# Estimates from a network trained on simulations for possibly hypothetical materials

When Al4SnSe7 (Pmn21) is calculated with ML-r²SCAN+rVV10, the predicted change in band gap per unit volumetric strain is 1.13 eV.
When Ba2Ca2Zr4Ta2O17 (No. 5) is calculated with ML-r2SCAN, the predicted change in band gap per unit volumetric strain is -2.13 eV.
When CeHfGe2O8 (P21/m) is calculated with ML-r2SCAN, the predicted change in band gap per unit volumetric strain is -3.53 eV.
We ran ML-r2SCAN on KLiZnO2 (No. 15) and found that its predicted change in band gap per unit volumetric strain is -4.39 eV.
When BaTa2N4 (No. 9) is calculated with ML-r2SCAN, the predicted change in band gap per unit volumetric strain is 0.10 eV.
When PdAs2F8 (No. 12) is calculated with ML-r²SCAN+rVV10, the predicted change in band gap per unit volumetric strain is 0.94 eV.
When C10H11N3S3 (No. 9) is calculated with ML-r²SCAN+rVV10, the predicted change in band gap per unit volumetric strain is 0.94 eV.
When BeNiPdO4 (No. 62) is calculated with ML-r²SCAN+U, the predicted change in band gap per unit volumetric strain is -0.10 eV.
We ran ML-r²SCAN+rVV10 on K2Zn2PdBr8 (No. 12) and found that its predicted change in band gap per unit volumetric strain is 1.10 eV.
When AgGeOsSeO8 (No. 2) is calculated with ML-r2SCAN, the predicted change in band gap per unit volumetric strain is 0.28 eV.
When Ba3FeRhO6 (R-3c) is calculated with ML-r²SCAN+U, the predicted change in band gap per unit volumetric strain is -0.82 eV.
When K2NaTlF6 (Fm-3m) is calculated with ML-r2SCAN, the predicted change in band gap per unit volumetric strain is -2.10 eV.
We ran ML-r²SCAN+rVV10 on ZrP2S8 (P-4n2) and found that its predicted change in band gap per unit volumetric strain is 2.52 eV.
When Lu6WO12 (No. 148) is calculated with ML-r2SCAN, the predicted change in band gap per unit volumetric strain is 2.60 eV.
We ran ML-r2SCAN on Dy2Si2Se7 (P-1) (remark: 4f levels left out) and found that its predicted change in band gap per unit volumetric strain is 1.32 eV.
We ran ML-r2SCAN on Li2TiAsN (P21/m) and found that its predicted change in band gap per unit volumetric strain is 1.35 eV.
We ran ML-r²SCAN+rVV10 on ZnGa2Te4 (zinc gallium telluride) (No. 121) and found that its predicted change in band gap per unit volumetric strain is -0.04 eV.
When AgSnF5 (No. 71) is calculated with ML-r²SCAN+U, the predicted change in band gap per unit volumetric strain is 3.42 eV.
When Nb2CrCoCuF18 (No. 2) is calculated with ML-r²SCAN+rVV10, the predicted change in band gap per unit volumetric strain is 0.36 eV.
When Fr4K2Cu3Si12O30 (No. 2) is calculated with ML-r2SCAN, the predicted change in band gap per unit volumetric strain is -0.66 eV.
We ran ML-r2SCAN on Zr3Sn7O20 (Cmmm) and found that its predicted change in band gap per unit volumetric strain is -9.51 eV.
We ran ML-r²SCAN+rVV10 on C6H12RbN2O8 (No. 43) and found that its predicted change in band gap per unit volumetric strain is 0.28 eV.
When (NH4)2TiCl6 (No. 160) is calculated with ML-r²SCAN+rVV10, the predicted change in band gap per unit volumetric strain is 0.62 eV.